Estimates, from a fitted model

# ML-estimated coefficient of thermal conductivity [W/(m K)]; ML-estimated thermal expansion coefficient [10⁻⁶/K]; ML-estimated average volume per atom [Å³]; ML-estimated enthalpy of formation from the elements [eV/atom]; ML-estimated bulk modulus [GPa]
Sc0.03Al0.97N: 34.5, 4.1, 10.5, -1.65, 200
NiSn2O5: 11.3, 7.7, 11.4, -1.77, 190
Ga$_{2}$Ni: 73, 14.4, 14.8, -0.34, 120
hexagonal CaNaSb (P-62m, No. 189): 2.12, 21.1, 29, -0.90, 34
DySbSe$_{2}$O: 1.53, 14.0, 22, -1.73, 63
Al$_{0.47}$B$_{0.53}$N: 46.0, 4.1, 8.3, -1.38, 260
OSbSmTe$_{2}$: 1.10, 15.0, 26, -1.50, 49
Ba$_{3}$MgTi$_{2}$SiO$_{10}$: 1.65, 9.9, 13.8, -3.35, 110
Ir$_{2}$BiOF$_{7}$: 1.58, 13.6, 13.1, -1.68, 90
CsCuPSe3 (P21/c): 0.68, 24.9, 29, -0.62, 19
BeGa$_{2}$C$_{2}$: 19.5, 9.2, 10.7, 0.02, 160
CuS6Sn2: 3.11, 11.9, 21, -0.41, 50
TmZnVO: 3.31, 11.3, 14.6, -1.57, 130
BeAl$_{1.98}$Cr$_{0.02}$O$_{4}$: 28.6, 7.3, 8.2, -3.42, 240
Ag$_{4}$BaSi$_{3}$O$_{9}$: 0.85, 10.0, 14.0, -2.11, 90
CdBiSBr$_{2}$: 0.492, 20.8, 28, -0.72, 32
Ba$_{2}$ScSe$_{6}$: 1.02, 15.7, 28, -1.62, 41
Nd$_{8}$Ge$_{3}$Bi$_{5}$: 4.63, 11.8, 30, -1.06, 62
Ca$_{2.94}$Si$_{3}$Ga$_{2}$H$_{0.28}$Fe$_{0.06}$O$_{12}$: 4.60, 7.2, 10.8, -3.07, 150
Co$_{2}$Se$_{3}$: 2.59, 13.4, 16.5, -0.37, 90
Gd$_{2}$Au$_{0.03}$Sn$_{0.97}$: 2.68, 13.0, 29, -0.75, 55
NdGaMo3W3O15: 3.61, 6.5, 12.0, -2.26, 160
HfAlNi: 14.7, 10.1, 15.6, -0.67, 150
AgBiS$_{1.78}$Se$_{0.22}$: 0.299, 17.3, 23, -0.27, 52